We used a machine-learned model to estimate what the named method would give for every value below; these are not calculations or measurements. Some random noise has been added.

Method: ML-predicted HSE06; property: neutral-pair binding energy; structure: the first-neighbour pair formed by Ni on the Ge sublattice and substitutional Cd on the Ge site in Ge; value: about 0.36 eV.
The incremental interstitial binding energy for the complex formed when one Zr atom in an interstitial position joins a cluster of four P substituted next to a vacancy in Ge (remark: all defects neutral), according to ML-predicted HSE06, is about 3.3 eV.
Method: ML-predicted HSE06; property: pair binding energy (neutral charge states, negative if unbound); structure: the Re_Si substitutional defect with a single Na atom replacing Si as its nearest neighbour in silicon; value: 1.9 eV.
For reference, the ML-predicted HSE06 binding energy (neutral pair relative to its separate neutral parts, positive if bound) for the 1NN complex of Al on a host lattice site with one Al atom in an interstitial position in Si is 1.9 eV.
For the O_i defect attached to a vacant site bordered by three Sn in substitutional positions in Si, the capture energy (drop in energy on adding one neutral interstitial to the neutral cluster) expected from ML-predicted HSE06 is 1.0 eV.
